In3Pt on amorphous HfO2
functional: ML-r²SCAN
remark: a learned potential made the glass
work of separation W_sep without relaxation: 0.5 J m⁻²

crystalline PtWN2 on amorphous ZrO2, with 4.5 O/nm² at the interface
functional: ML-r²SCAN
remark: a learned potential made the glass
work of separation W_sep without relaxation: 3.7 J m⁻²

Sr3Si on amorphous ZrO2
functional: ML-r²SCAN
remark: a learned potential made the glass
work of separation W_sep without relaxation: 3.0 J m⁻²

Ru3W on amorphous ZrO2
functional: ML-r²SCAN
remark: a learned potential made the glass
work of separation W_sep without relaxation: 2.3 J m⁻²

Rh3Si on amorphous Al2O3, with 2 O/nm² at the interface
functional: ML-r²SCAN
remark: a learned potential made the glass
work of separation W_sep without relaxation: 1.8 J m⁻²

crystalline Zr3Pb on amorphous HfO2
functional: ML-r²SCAN
remark: a learned potential made the glass
work of separation W_sep without relaxation: 3.2 J m⁻²

Mg3Nb on amorphous ZrO2
functional: ML-r²SCAN
remark: a learned potential made the glass
work of separation W_sep without relaxation: 2.0 J m⁻²

HfRe on amorphous Al2O3
functional: ML-r²SCAN
remark: a learned potential made the glass
work of separation W_sep without relaxation: 3.6 J m⁻²

Co3Sc on amorphous ZrO2
functional: ML-r²SCAN
remark: a learned potential made the glass
work of separation W_sep without relaxation: 3.5 J m⁻²

AuZr on amorphous HfO2
functional: ML-r²SCAN
remark: a learned potential made the glass
work of separation W_sep without relaxation: 3.0 J m⁻²

crystalline Nb3WC4 on amorphous ZrO2 with 2 O/nm² between them
functional: ML-r²SCAN
remark: a learned potential made the glass
work of separation W_sep without relaxation: 3.4 J m⁻²

W3Mg on amorphous SiO2
functional: ML-r²SCAN
remark: a learned potential made the glass
work of separation W_sep without relaxation: 1.6 J m⁻²

BaOs on amorphous Al2O3 with 4.5 O/nm² between them
functional: ML-r²SCAN
remark: a learned potential made the glass
work of separation W_sep without relaxation: 1.9 J m⁻²

crystalline RuY on amorphous Al2O3, with 2 O/nm² at the interface
functional: ML-r²SCAN
remark: a learned potential made the glass
work of separation W_sep without relaxation: 3.5 J m⁻²

TiZr on amorphous HfSiO4
functional: ML-r²SCAN
remark: a learned potential made the glass
work of separation W_sep without relaxation: 3.1 J m⁻²

crystalline HfTaC2 on amorphous HfO2, with 4.5 O/nm² at the interface
functional: ML-r²SCAN
remark: a learned potential made the glass
work of separation W_sep without relaxation: 3.4 J m⁻²